Compound, Space group, Functional, Result
Cu2Co3Zr2Gd2, "P-3m1, No. 164", ML-DFT-r2SCAN, estimated SOC-corrected band gap 0.0 eV
Al2Pd5Ni, "Pbam, No. 55", ML-DFT-r2SCAN, CIE L* 84
Ni5Rh2Ir, I4/mmm, ML-DFT-r2SCAN, lowest plasmon energy 17 eV
GaAl14Mn, "Cmmm, No. 65", ML-DFT-r2SCAN, ΘD 482 K